Rh2CuZn8 (C2/m)
functional: ML-r2SCAN meta-GGA
ε_2^inter(1 eV): 36

trigonal Sn2Mg2CaBa (P-3m1, #164)
functional: ML-r2SCAN meta-GGA
ε_2^inter(1 eV): 6

tetragonal PtNi3Sr2Sb4 (P-4m2, #115)
functional: ML-r2SCAN meta-GGA
ε_2^inter(1 eV): 27

tetragonal Ga3Cu4La2As (P-4m2, #115)
functional: ML-r2SCAN meta-GGA
ε_2^inter(1 eV): 30

SiMo4Ru3 (Pm-3m)
functional: ML-r2SCAN meta-GGA
ε_2^inter(1 eV): 54

monoclinic Pd2Zr3Si4 (C2/m, #12)
functional: ML-r2SCAN meta-GGA
ε_2^inter(1 eV): 32

tetragonal Sn2Pd9Ta (P4/mmm, #123)
functional: ML-r2SCAN meta-GGA
ε_2^inter(1 eV): 43

tetragonal Pt2Ni2Co5Fe10 (I4/mmm, #139)
functional: ML-r2SCAN meta-GGA
ε_2^inter(1 eV): 23

orthorhombic Y3Cu4Ge2Ho2 (Immm, #71)
functional: ML-r2SCAN meta-GGA
ε_2^inter(1 eV): 30

orthorhombic Rh5Zr6Ag (Immm, #71)
functional: ML-r2SCAN meta-GGA
ε_2^inter(1 eV): 35

CaBPRu2Rh (P-1)
functional: ML-r2SCAN meta-GGA
ε_2^inter(1 eV): 24

orthorhombic V3Hf4BS7 (Cmmm, #65)
functional: ML-r2SCAN meta-GGA
ε_2^inter(1 eV): 11

MgTa2 (P63/mmc)
functional: ML-r2SCAN meta-GGA
ε_2^inter(1 eV): 43

CaMgZnGa12Fe3Au2 (Amm2)
functional: ML-r2SCAN meta-GGA
ε_2^inter(1 eV): 44

YAgPdSi2 (I-4m2)
functional: ML-r2SCAN meta-GGA
ε_2^inter(1 eV): 24

orthorhombic Pt2Gd7Te2 (Imm2, #44)
functional: ML-r2SCAN+rVV10
ε_2^inter(1 eV): 26

hexagonal VMo2Si6 (P6_222, #180)
functional: ML-r2SCAN meta-GGA
ε_2^inter(1 eV): 10

monoclinic RhPtIrAl2Sr5 (Cm, #8)
functional: ML-r2SCAN meta-GGA
ε_2^inter(1 eV): 19

orthorhombic CuIn3ZnSc3Sr2 (Fmmm, #69)
functional: ML-r2SCAN meta-GGA
ε_2^inter(1 eV): 31

orthorhombic PtAgCu4Fe10 (Pmma, #51)
functional: ML-r2SCAN meta-GGA
ε_2^inter(1 eV): 33

La2RuAgO (P4/mmm)
functional: ML-r2SCAN meta-GGA
ε_2^inter(1 eV): 25

hexagonal Bi2YHf6 (P-62m, #189)
functional: ML-r2SCAN meta-GGA
ε_2^inter(1 eV): 33

triclinic W3Cu6Ga4Nb5Hf2 (P1, #1)
functional: ML-r2SCAN meta-GGA
ε_2^inter(1 eV): 39

Mn6MoGe (P4/mmm)
functional: ML-r2SCAN meta-GGA
ε_2^inter(1 eV): 35

HoMgCo2Si2 (P-3m1)
functional: ML-r2SCAN meta-GGA
ε_2^inter(1 eV): 23

hexagonal Ni3Ag (P-6m2, #187)
functional: ML-r2SCAN meta-GGA
ε_2^inter(1 eV): 39

MoZr2Ir2PdAl3 (Amm2)
functional: ML-r2SCAN meta-GGA
ε_2^inter(1 eV): 30

tetragonal Ti3Zr15O5 (I-42d, #122)
functional: ML-r2SCAN meta-GGA
ε_2^inter(1 eV): 41

Cu5GaP (P4/mmm)
functional: ML-r2SCAN meta-GGA
ε_2^inter(1 eV): 22

tetragonal Fe17Hf2Ba2Si (P4/mmm, #123)
functional: ML-r2SCAN meta-GGA
ε_2^inter(1 eV): 36

tetragonal Ga2PtMn (P4/mmm, #123)
functional: ML-r2SCAN meta-GGA
ε_2^inter(1 eV): 21

tetragonal Ni2TiLa2 (P4/mbm, #127)
functional: ML-r2SCAN meta-GGA
ε_2^inter(1 eV): 45